tetragonal Ag₂LiP₂ [I4/mmm] by ML-r2SCAN → Drude plasma energy ħΩ_p 4.45 eV
MoCu2B2 [I4/mmm] by ML-r2SCAN → Drude plasma energy ħΩ_p 4.70 eV
hexagonal In₂BaTi₆ [P6̄m2] by ML-r2SCAN → Drude plasma energy ħΩ_p 1.75 eV
Ca4TmGa [C2/c] by ML-r2SCAN → Drude plasma energy ħΩ_p 1.92 eV